{"formula": "Zr16SiGe3Te4N8", "sg": "Imm2", "xc": "ML-r²SCAN", "energy of formation [eV per atom]": -1.38}
{"formula": "V₄Mo₃O₁₉", "sg": "P2₁/m, no. 11", "case": "chlorine-for-oxygen substitution (Cl_{O})", "xc": "ML-r2SCAN with HSE06 band edges", "remark": "further charges may be stable", "transition level above valence band (0/-1) [eV]": 2.80}
{"formula": "ML TiS₃ contacted by Ir(110)", "xc": "ML-r2SCAN+rVV10", "unrelaxed work of separation [J/m²]": 3.06}
{"formula": "La₂GdY₁₄Th₇Ru₁₆", "sg": "C2/m, no. 12", "case": "(513̄) face", "xc": "ML-r²SCAN", "work function [eV]": 3.03}
{"formula": "In₀.₇₅Ga₀.₂₅P/In₀.₅Al₀.₃₇₅Ga₀.₁₂₅P, coherently strained to (001)-oriented GaAs", "xc": "ML-HSE06 + SOC", "remark": "this method failed a lab check", "hole barrier from the first layer into the second [eV]": 0.30}
{"formula": "Si₂H₆O", "sg": "Pc, no. 7", "xc": "ML-r2SCAN+rVV10", "hole mass [m_e]": 3.3}
{"formula": "V₃Si₅", "sg": "P6̄2m, no. 189", "xc": "ML-r²SCAN", "bulk modulus [GPa]": 177}
{"formula": "Na₂Zn₄Co₃GeSe₁₀", "sg": "I4̄, no. 82", "xc": "ML-r²SCAN", "mean lattice thermal conductivity with one isotope of each element at 300 K by the Boltzmann equation in r2SCAN [W/(m K)]": 2.42}
{"formula": "La₂SeO₆", "sg": "P2₁2₁2₁, no. 19", "xc": "ML-HSE", "electronic permittivity": 3.72}
{"formula": "NaInSe₂", "sg": "I4/mcm, no. 140", "case": "(100) face", "xc": "ML-r2SCAN+rVV10", "ionization potential [eV]": 6.33}
{"formula": "amorphous Nb₀.₅₇Ti₀.₂₇Al₀.₀₈Si₀.₀₈Ox", "xc": "ML-r2SCAN with HSE06's shift", "remark": "a learned potential made the glass; this method failed a lab check", "predicted Tauc gap [eV]": 4.18}
{"formula": "Mg2AgBiS4", "sg": "R3", "xc": "ML-r²SCAN", "mean electron mass [electron masses]": 0.57}
{"formula": "LiAlCr2V2O8", "sg": "C2221", "xc": "ML-r2SCAN+U", "energy of formation [eV per atom]": -2.60}
{"formula": "L21 ScAu₂In", "case": "(100) face", "xc": "ML-RPBE", "adsorption energy of H by RPBE [eV]": 0.02}
{"formula": "PdCoO₂ contact on GaSb(110)", "xc": "ML-r²SCAN", "interface energy [J/m²]": -1.81}
{"formula": "PdSi contact on 3C-SiC(110)", "xc": "ML-r2SCAN with HSE06 band edges", "remark": "this method failed a lab check", "electron barrier [eV]": 0.62}
{"formula": "La₃NiFe₂P₃", "sg": "P4mm, no. 99", "xc": "ML-r²SCAN", "energy of formation [eV per atom]": -1.02}
{"formula": "amorphous Ge10As7Se50Te33", "xc": "ML-r2SCAN+rVV10", "remark": "a learned potential made the glass", "density [g/cm³]": 4.83}
{"formula": "amorphous zinc gallium indium oxide (Zn₀.₈₆Ga₀.₀₇In₀.₀₇O₁.₀₇)", "xc": "ML-r2SCAN+rVV10", "remark": "a learned potential made the glass", "density [g/cm³]": 5.62}
{"formula": "Zn₃AgBi", "sg": "P2₁/m, no. 11", "xc": "ML-r²SCAN", "plasma frequency [eV]": 5.37}
{"formula": "Cs4UGe8O20", "sg": "P21/c", "xc": "ML-r2SCAN+U", "shear modulus [GPa]": 21.2}
{"formula": "PbS(110) on top of Sc₂S₃(001)", "xc": "ML-r2SCAN+rVV10 with HSE06 band edges", "valence offset (film less substrate) [eV]": 0.94}
{"formula": "magnesium carbonate", "sg": "R3̄c, no. 167", "case": "nitrogen-for-oxygen substitution (N_{O})", "xc": "ML-r2SCAN with HSE06 band edges", "remark": "further charges may be stable", "transition level above valence band (0/-1) [eV]": 3.62}
{"formula": "amorphous Si₀.₅Mg₀.₂₇Sc₀.₂₃Ox", "xc": "ML-r²SCAN", "remark": "a learned potential made the glass", "formation energy [eV/atom]": -3.10}
{"formula": "zinc orthotitanate", "sg": "P4₃22, no. 95", "case": "aluminum-for-zinc substitution (Al_{Zn})", "xc": "ML-HSE", "remark": "further charges may be stable", "transition level above valence band (+1/0) [eV]": 3.61}
{"formula": "ordered Li₂AgTe₁.₅S₁.₅", "sg": "Cm, no. 8", "xc": "ML-r2SCAN+rVV10", "bulk modulus [GPa]": 34.3}
{"formula": "AgZn₂GaTe₄", "sg": "I4̄, no. 82", "case": "neutral tellurium vacancy (V_{Te}), Te-rich growth conditions", "xc": "ML-r²SCAN", "defect formation energy [eV]": 2.60}
{"formula": "amorphous Sc₀.₅Ti₀.₅O₁.₂₇N₀.₃₂/Si", "xc": "ML-r2SCAN with hybrid band edges", "remark": "a learned potential made the glass; this method failed a lab check", "electron barrier [eV]": 0.30}
{"formula": "Ta", "sg": "Im-3m", "case": "dilute Si solute", "xc": "ML-r²SCAN", "heat of solution from its element [eV]": -0.68}
{"formula": "amorphous Co72Ti17N11", "xc": "ML-r²SCAN", "remark": "a learned potential made the glass; the modulus is about 15% above a fully relaxed glass's", "Young's modulus [GPa]": 156}
{"formula": "ordered Cs₁.₅Na₀.₅S", "sg": "Ibam, no. 72", "case": "antimony-for-sulfur substitution (Sb_{S})", "xc": "ML-HSE", "remark": "further charges may be stable", "transition level above valence band (0/-1) [eV]": 1.87}
{"formula": "Cu₅SiC", "sg": "Fm3̄m, no. 225", "xc": "ML-r²SCAN", "plasma frequency [eV]": 5.85}